- tetragonal Ag4Sn (121) surface (I4/m, no. 87): an ML model of the study of adsorption in HSE06 (starting from r2SCAN+rVV10's structures) HSE06 adsorption energy of H 0.2 eV